Compound	Symmetry	Functional	Static dielectric constant
Tb2VBi2Te6Se2	P-1	ML-r2SCAN and r2SCAN+rVV10	37.5